ML estimates (not calculations)

MnCl2 (space group Pbca) was studied in ML-HSE06+D3, where its predicted bandgap equals 5.0 eV. Cu10Mg2Fe3Sn5S20 (space group I222) was studied in ML-r2SCAN, where its m$_h$ equals 2.9 m₀. Within ML-HSE06+SOC, the In$_{0.8125}$Ga$_{0.1875}$As$_{0.5}$P$_{0.5}$/aluminum phosphide heterojunction on InP(001) (remark: this method failed a lab check) is found to have a valence band step from AlP to In$_{0.8125}$Ga$_{0.1875}$As$_{0.5}$P$_{0.5}$ of 0.4 eV. Within ML-r2SCAN+rVV10, FrEuSiS$_4$ (space group P2$_1$2$_1$2$_1$) (remark: without LO-TO splitting) is found to have a top zone-centre optical mode of 547 cm⁻¹. Within ML-r2SCAN, the (010) face of KMo$_5$Se$_2$S$_8$ (space group P$\bar{1}$) is found to have a surface energy per unit area of 0.2 J/m². monolayer SnS2 on Ag(111) was studied in ML-r2SCAN+rVV10, where its rigid work of separation equals 0.9 J/m². Within ML-r2SCAN+rVV10 with HSE06 band edges, monoclinic Cu$_2$SiSe$_3$(010) with a rhombohedral nickel(II) sulfide (02$\bar{2}$1) overlayer (remark: this method failed a lab check) is found to have an electron Schottky barrier of 0.9 eV. Within ML-r2SCAN+rVV10 with HSE06 band edges, Pb on Bi's site in InBi2S4Cl (space group C2/m) (in the growth that favours it most) (remark: further charges may be stable) is found to have a ΔH$_f$ (E$_F$ = E$_{VBM}$ + E$_g$/2) of 0.3 eV. BeGa$_2$O$_4$ (space group R$\bar{3}$) was studied in ML-r2SCAN, where its electronic part of the relative permittivity (ε$_{el}$) equals 3.2. the Al$_{0.5}$In$_{0.5}$P/In$_{0.0625}$Al$_{0.125}$Ga$_{0.8125}$P heterojunction on GaAs(110) was studied in ML-HSE06+SOC (remark: this method failed a lab check), where its conduction band step from In$_{0.5}$Al$_{0.5}$P to In$_{0.0625}$Al$_{0.125}$Ga$_{0.8125}$P equals 0.1 eV. Within ML-HSE06, Ba$_6$CdSn$_5$S$_{17}$ (space group I4/mmm) is found to have a predicted bandgap of 1.5 eV. Within ML-r2SCAN, Sr2CdSi2O7 (space group P-421m) is found to have a directionally averaged lattice thermal conductivity κ$_l$ at 300 K for a monoisotopic composition (Peierls–Boltzmann equation, r2SCAN) of 1.7 W m-1 K-1. orthorhombic magnesium heptaboride (011) on top of silica(10$\bar{1}$0) [P3$_1$21] was studied in ML-r2SCAN+rVV10 (remark: this method failed a lab check), where its interface separation energy equals 2.9 J/m². Within ML-r2SCAN+rVV10 with HSE06 band edges, rhombohedral SrCeN$_2$(10$\bar{1}$4) with a rutile ruthenium dioxide (100) overlayer (remark: this method failed a lab check) is found to have an electron Schottky barrier of 1.4 eV. amorphous Ti74P26 oxide was studied in ML-r2SCAN with HSE06's shift (remark: a learned potential made the glass; this method failed a lab check), where its predicted Tauc bandgap E$_g$ equals 4.1 eV. non-crystalline silicon magnesium titanium oxide (Mg/(Si+Mg+Ti) = 0.08, Ti/(Si+Mg+Ti) = 0.06) was studied in ML-HSE06 (remark: a learned potential made the glass), where its predicted band gap including tail states equals 4.8 eV. Within ML-r2SCAN+rVV10 with HSE06 band edges, P4/nmm ZrSiS(001) on P63/mmc SrCuAs(10-10) (remark: this method failed a lab check) is found to have an electron Schottky barrier of 0.7 eV. Within ML-r2SCAN with HSE06 band edges, the WNi$_4$/β-Ga$_2$O$_3$($\bar{2}$01) interface (remark: this method failed a lab check) is found to have an electron Schottky barrier of 0.5 eV. Within ML-r2SCAN+rVV10, ZnInGaS$_4$ (space group P2/m) is found to have a ΔH$_f$ of -0.8 eV per atom. The (111) face of ScAu$_2$In (space group Fm$\bar{3}$m) was studied in ML-RPBE, where its RPBE adsorption energy of N equals 0.2 eV. Within ML-r2SCAN, VGa$_3$SiNi$_3$Se$_8$ (space group P$\bar{3}$m1) is found to have a shear modulus of elasticity of 23 GPa. Within ML-r2SCAN, Pt$_2$NiSi (space group C2) is found to have a B$_0$ of 224 GPa. Si0.25Ge0.75/Si0.875Sn0.125 on Si0.15625Ge0.84375(001) was studied in ML-HSE06+SOC (remark: this method failed a lab check), where its conduction band step from Si$_{0.25}$Ge$_{0.75}$ to Si$_{0.875}$Sn$_{0.125}$ equals -0.4 eV. Within ML-PBEsol+U, TlSrH$_6$ (space group P$\bar{1}$) is found to have an electronic part of the relative permittivity (ε$_{el}$) of 4.7. Within ML-r2SCAN+rVV10, Hf$_4$ZnHgTe$_{11}$ (space group R$\bar{3}$m) is found to have a ΔH$_f$ of -0.7 eV per atom. Within ML-r2SCAN+rVV10, amorphous Al57Zr27Hf12Si4 oxide (remark: a learned potential made the glass) is found to have an energy of formation ΔE$_f$ of -3.4 eV per atom. Within ML-r2SCAN, Pr3Ge7B4As3O32 (space group P63) is found to have a ΔH$_f$ of -2.2 eV per atom. Within ML-r2SCAN+rVV10 with HSE06 band edges, monolayer SnS2 on 1T-TaS2 (remark: this method failed a lab check) is found to have an electron Schottky barrier of 0.4 eV. Within ML-r2SCAN with HSE06's shift, melt-quenched amorphous Al$_{18.2}$Nb$_{15.5}$O$_{66.2}$ (remark: a learned potential made the glass; this method failed a lab check) is found to have a predicted Tauc bandgap E$_g$ of 4.4 eV. Within ML-r2SCAN, TlNpO$_2$(HgO$_3$) (space group I$\bar{4}$) is found to have a predicted bandgap of 1.3 eV. The (10-10) surface of Mg3AsSe2 (space group P-62m) was studied in an ML model of the study of adsorption in HSE06+D4 (starting from r2SCAN+rVV10's structures), where its oxygen adsorption energy E$_{ads}$ at the HSE06-D4 level equals -0.1 eV. Within ML-HSE06+SOC, the In$_{0.25}$Ga$_{0.75}$As$_{0.1875}$Sb$_{0.8125}$/Al$_{0.0625}$Ga$_{0.9375}$P$_{0.125}$Sb$_{0.875}$ heterojunction on In$_{0.75}$Al$_{0.25}$As(001) (remark: this method failed a lab check) is found to have a conduction band step from In$_{0.25}$Ga$_{0.75}$As$_{0.1875}$Sb$_{0.8125}$ to Al$_{0.0625}$Ga$_{0.9375}$P$_{0.125}$Sb$_{0.875}$ of 0.3 eV.